* NiAl(110)–1L PtS2 interface: ML-r²SCAN+rVV10 unrelaxed work of separation 1.35 J/m²
* Os(0001)–1L InSe interface: ML-r²SCAN+rVV10 unrelaxed work of separation 2.15 J/m²
* monolayer ZrNCl on Ir(100): ML-r²SCAN+rVV10 unrelaxed work of separation 0.42 J/m²
* Nb(100)–1L GaSe interface: ML-r²SCAN+rVV10 unrelaxed work of separation 5.10 J/m²
* Ag(110)–1L ZrS2 interface: ML-r²SCAN+rVV10 unrelaxed work of separation 0.92 J/m²
* monolayer α-In2Se3 (octahedral In down) on AuAl2(111): ML-r²SCAN+rVV10 unrelaxed work of separation 1.39 J/m²
* Au(100)–1L arsenene interface: ML-r²SCAN+rVV10 unrelaxed work of separation 0.96 J/m²
* TiN(100)–1L Sb2Te3 interface: ML-r²SCAN+rVV10 unrelaxed work of separation 0.70 J/m²
* Pt(111)–1L GeS interface: ML-r²SCAN+rVV10 unrelaxed work of separation 2.30 J/m²
* Re(10-10)–1L MoTe2 interface: ML-r²SCAN+rVV10 unrelaxed work of separation 1.61 J/m²
* Cr(110)–1L HfS2 interface: ML-r²SCAN+rVV10 unrelaxed work of separation 2.41 J/m²
* Ni(100)–1L phosphorene interface: ML-r²SCAN+rVV10 unrelaxed work of separation 4.22 J/m²